{"compound": "amorphous Hf54Pt40Mg6 oxide", "method": "ML-r2SCAN with HSE06's shift", "remark": "a learned potential made the glass; this method failed a lab check", "predicted Tauc gap [eV]": 4.06}
{"compound": "lanthanum fluoride selenide (10-12) with a trinickel phosphide (110) overlayer", "method": "ML-r2SCAN+rVV10 with HSE06 band edges", "remark": "this method failed a lab check", "electron barrier [eV]": 0.64}